Estimates for ideal, clean interfaces

## PrCd(100) (Pm-3m) grown on TaB$_{2}$(0001) (P6/mmm)
ML-predicted r²SCAN+rVV10 results
work of separation: 3.77 J/m²

## Ti$_{2}$O(10-10) (P-3m1) grown on Ir$_{3}$Si$_{4}$(100) (Pnma)
ML-predicted r²SCAN+rVV10 results
work of separation: 4.5 J/m²

## Hf$_{2}$S(0001) (P6$_{3}$/mmc) grown on MoB$_{2}$(10-14) (R-3m)
ML-predicted r²SCAN+rVV10 results
work of separation: 4.27 J/m²

## BaB$_{2}$Se$_{6}$(001) (Cmce) grown on SrSnO$_{3}$(001) (Pnma)
ML-predicted r²SCAN+rVV10 results
work of separation: 0.55 J/m²

## Ta$_{2}$N(11-2-1) (P-31m) grown on Pd$_{2}$Si(11-21) (P-62m)
ML-predicted r²SCAN+rVV10 results
work of separation: 3.63 J/m²

## CoB(001) (Pnma) grown on Na$_{3}$Sb(0001) (P6$_{3}$/mmc)
ML-predicted r²SCAN+rVV10 results
remark: this method failed a lab check: work of separation
work of separation: 1.42 J/m²

## P-6m2 LiPd(10-10) on I41/amd Sn(110)
ML-predicted r²SCAN+rVV10 results
work of separation: 2.55 J/m²

## Nb-terminated aluminium diboride-structured NbB$_{2}$(0001) with a Na(110) overlayer
ML-predicted r²SCAN+rVV10 results
remark: this method has passed no lab check, and failed one on pairs that react
work of separation: 1.34 J/m²